Estimates, from a fitted model

# ML-estimated bandgap [electronvolts]
cesium lithium gadolinium chloride Cs2LiGdCl6 6.20
dysprosium silver sulfide Dy5AgS8 2.29
Cs(BiS2)2 1.28
calcium indium selenide CaIn2Se4 2.16
R3 Cs3.6K0.4SrGe3Se9 2.21
strontium zinc gallium oxide Sr2ZnGaO6 3.62
Li2Sr3(TeO3)4 3.96
copper gallium tin telluride CuGaSnTe4 0.73
ordered Mg1.5Cd0.5FeAgS4 1.62
barium lithium tin oxide BaLi2SnO4 4.31
Na3Al5ZnHgO11 3.82
Ga2Ge0.85Hf0.15Se 1.15
Lu0.94Dy0.06Bi2IS4 1.31
Cd3Te2Cl2 2.57
Ba0.5Sr0.5Ti0.7Zr0.3O3 3.44
Zn1.6Hg0.4GeSe4 1.86
K2AgPS4 (P-1, #2) 2.73
IO2PbRu 1.12
yttrium aluminum selenide Y1.02Al0.98Se3 2.48
Ag2Al2SiS6 3.38
Cs2SnI5.6Br0.4 1.26
Tl10Mn2Sb4S13 1.52
I41/a Ag4NH 1.18
Ba4Ge3S9Cl1.92Br0.08 2.92
gallium tin lead selenide Ga2SnPbSe6 1.69
CuAuTe4 0.12
Nd9.95Pr0.05Se19 1.02
K5Dy3VAgS10 1.68
lutetium silver telluride LuAgTe2 1.20
Cs2Te0.87Se0.13Br6 2.17
Pnma In0.7Bi0.3SI 1.87
manganese iron tantalum oxide Mn3.2Fe0.8Ta2O9 (P-3c1, #165) 2.61